Surrogate-model predictions

Within ML-predicted HSE06, a substitutional Zr impurity at the Ga site paired with an interstitial F atom in alpha-GaN (remark: shallow levels aren't counted) is found to have a trap level Et − Ev (1+/0) of 0.24 eV.
A substitutional P impurity at the Si site paired with an interstitial Fe atom in low quartz (O2Si) was studied in estimated HSE06 (remark: shallow levels aren't counted), where its trap level Et − Ev (1+/0) equals 5.47 eV.
A substitutional Ag impurity at the C site paired with a C-on-Si antisite defect in 4H-CSi was studied in ML-predicted HSE06 (remark: shallow levels aren't counted), where its trap level Et − Ev (2+/1+) equals 0.38 eV.
Within surrogate HSE06, substitutional C paired with a Si interstitial in diamond cubic Si [No. 227] (remark: shallow levels aren't counted) is found to have an acceptor ionization energy (0/1−) of 1.02 eV.
A substitutional In impurity at the Hf site paired with a substitutional Si impurity at the O site in monoclinic HfO2 [No. 14] was studied in ML-HSE06 (remark: shallow levels aren't counted), where its trap level Et − Ev (1−/2−) equals 3.55 eV.
An interstitial Be atom paired with an interstitial Cr atom in C [No. 227] was studied in ML-predicted HSE06 (remark: shallow levels aren't counted), where its trap level Et − Ev (3+/2+) equals 0.02 eV.
Within ML-predicted HSE06, a substitutional Al impurity at the Hf site paired with a substitutional W impurity at the Hf site in HfO4Zr [No. 7] (ordered alloy phase) (remark: shallow levels aren't counted) is found to have a trap level Et − Ev (2−/4−) of 5.08 eV.
A substitutional As impurity at the Zr site paired with a substitutional Mg impurity at the Zr site in monoclinic O2Zr [No. 14] was studied in ML-estimated HSE06 (remark: shallow levels aren't counted), where its trap level Et − Ev (1+/1−) equals 1.32 eV.
A substitutional N impurity at the O site paired with an interstitial Cr atom in B4 OZn was studied in surrogate HSE06 (remark: shallow levels aren't counted), where its trap level Et − Ev (3+/2+) equals 0.2 eV.
Within ML-estimated HSE06, a substitutional Be impurity at the Ga site paired with a missing P atom in cubic GaP (remark: shallow levels aren't counted) is found to have a trap level Et − Ev (1−/2−) of 1.73 eV.
Within ML-predicted HSE06, an interstitial C atom paired with an interstitial Cu atom in rutile O2Sn (remark: shallow levels aren't counted) is found to have a trap level Et − Ev (6+/5+) of 0.29 eV.
Within ML-predicted HSE06, Be on Si's site next to Si on N's site in β-Si3N4 [P63/m] (remark: shallow levels aren't counted) is found to have an acceptor ionization energy (0/1−) of 2.7 eV.
Within surrogate HSE06, a substitutional Sn impurity at the Al site paired with a substitutional Y impurity at the Al site in α-Al2O3 [No. 167] (remark: shallow levels aren't counted) is found to have a trap level Et − Ev (2−/3−) of 8.1 eV.
Br on As's site next to P on As's site in zinc-blende GaAs [F-43m] was studied in ML-estimated HSE06 (remark: shallow levels aren't counted), where its trap level Et − Ev (2+/0) equals 1 eV.
A substitutional B impurity at the Al site paired with an interstitial Cl atom in zinc-blende AlAs [No. 216] was studied in ML-estimated HSE06 (remark: shallow levels aren't counted), where its trap level Et − Ev (1+/1−) equals 1.28 eV.
A substitutional F impurity at the O site paired with an interstitial Li atom in hexagonal La2O3 was studied in ML-estimated HSE06 (remark: shallow levels aren't counted), where its trap level Et − Ev (2+/0) equals 4.75 eV.